Calculated results with some random noise added

approximate HSE06 gives a single Cu interstitial adjacent to Mg occupying one Hf site in monoclinic HfO2 an energy lowering upon pairing, Mg_Hf(0) + Cu_i(+2) → Mg_Hf–Cu_i(+2) of 0.85 eV.